Machine-learning estimates for materials that may not exist (not calculations)

Ta2Ru2SbAs [Pm], neutral Ru vacancy, Ru-rich
functional: ML-DFT-r2SCAN
defect formation energy: 3.5 eV

Y2Mg2Pd4Rh3 [P-3m1]
functional: ML-DFT-r2SCAN
shear modulus: 40 GPa

AgCuCdSiS4 [I-4], Sn substituting for S
functional: ML-r2SCAN with HSE06 band edges
remark: further charges may be stable
transition level above valence band (0/-1): 1.6 eV

Cr23N6 [Fm-3m]
functional: ML-DFT-r2SCAN
energy of formation: -0.2 eV per atom

Cr3ReO6 [R3]
functional: ML-DFT-r2SCAN
energy of formation: -2.1 eV per atom

ErSI [Pmmn]
functional: ML-r2SCAN+rVV10
mean electron mass: 0.9 electron masses

Hf4Re3N [R-3m]
functional: ML-DFT-PBEsol
estimated band gap: 0.0 eV

Y3Zn3N [Fd-3m], Zn migration by the interstitial mechanism, path: the easiest
functional: ML-r2SCAN on a learned potential's paths
migration barrier: 0.5 eV

a-Ta-Zr-O (cation ratio Ta:Zr = 53:47)
functional: ML-r2SCAN with HSE06's shift
remark: a learned potential made the glass; this method failed a lab check
estimated Tauc gap: 4.8 eV

CrZn2WO6 [P1]
functional: ML-DFT-r2SCAN
remark: without LO-TO splitting
top optical phonon: 797 cm⁻¹

Ag3B(PO4)2 [C2/m]
functional: ML-DFT-r2SCAN
mean electron mass: 0.5 electron masses

GdLa2O4Br [P-4m2]
functional: ML-DFT-HSE06
estimated band gap: 4.9 eV

SrGa2Na2O8 [C2/c], Co substituting for Sr
functional: ML-DFT-HSE06
remark: further charges may be stable
transition level above valence band (0/-1): 3.4 eV

BaGeTeO6 [P312], Re substituting for Ge
functional: ML-DFT-HSE06
remark: further charges may be stable
transition level above valence band (+1/0): 3.1 eV

IrRh3Be16Al4 [P3m1]
functional: ML-r2SCAN, quasi-harmonic to first order
mean linear thermal expansion at 300 K by r2SCAN: 8 10⁻⁶/K

CsPaN2 [R-3m]
functional: ML-DFT-r2SCAN
mean electron mass: 1.0 electron masses

ScFeAg3 [Pm-3m]
functional: ML-DFT-r2SCAN
shear modulus: 33 GPa

BaTiO3/AgSbO3 heterojunction (substrate: SrSnO3(001))
functional: an ML model of a dielectric-dependent hybrid + SOC
remark: this method failed a lab check
electron barrier from the first layer into the second: -1.8 eV

Au (100)/1L-GaSe
functional: ML-r2SCAN+rVV10 with HSE06 band edges
remark: this method failed a lab check
electron barrier: 1.0 eV

Mg30Zr3Cr2Ir2 [P4/mbm]
functional: ML-DFT-r2SCAN
estimated band gap: 0.0 eV

Mg3C [R-3c], (01-12) surface plane
functional: ML-RPBE
adsorption energy of Cl by RPBE: -2.1 eV

amorphous Ir39Ni26Ge29W6
functional: ML-DFT-r2SCAN
remark: a learned potential made the glass
density: 14.0 g/cm³

ζ-Fe2N-type V2C (110)/AgMg (110) interface
functional: ML-r2SCAN+rVV10
remark: this method failed a lab check
work of separation: 2.6 J/m²

AlAsP (P content 93.75%)/GaAsP (P content 62.5%) heterojunction (substrate: Ge(110))
functional: ML-HSE06 + SOC
remark: this method failed a lab check
electron barrier from the first layer into the second: 0.4 eV

Pd [Fm-3m], dilute Ge solute
functional: ML-DFT-r2SCAN
heat of solution from its element: -1.4 eV

Ag3CrTe4 [P-43m], (111) surface plane
functional: ML-RPBE
adsorption energy of O by RPBE: 0.6 eV

Ge3Se7 [P-1], Se self-interstitial
functional: ML-r2SCAN+rVV10 with HSE06 band edges
remark: further charges may be stable
transition level above valence band (0/-1): 1.7 eV

SrScPt2Al [I-4m2]
functional: ML-DFT-r2SCAN
energy of formation: -1.1 eV per atom

Ba2SiPt2 [Immm], Ba and Si on each other's sites, charge: 0
functional: ML-DFT-r2SCAN
energy to exchange two nearby atoms: 2.8 eV

orthorhombic Nb3B4 (001) on top of tetragonal Cu2S (101)
functional: ML-r2SCAN+rVV10 with HSE06 band edges
remark: this method failed a lab check
electron barrier: 0.6 eV

monolayer PdS2 on TaN(100)
functional: ML-r2SCAN+rVV10 with HSE06 band edges
remark: this method failed a lab check
electron barrier: 1.0 eV

P21/m Ir4Si5(001) on P4/nmm Bi2OS2(001)
functional: ML-r2SCAN+rVV10 with HSE06 band edges
remark: this method failed a lab check
electron barrier: -0.4 eV